1. BaxPb1−xZrO3 (x = 0.5)–SrxCa1−xSnO3 (x = 0.5) heterointerface, strained to SrHfO3 (001): an ML model of a dielectric-dependent hybrid + SOC (remark: this method failed a lab check) ΔEv (Ba0.5Pb0.5ZrO3 relative to Sr0.5Ca0.5SnO3) 1.19 eV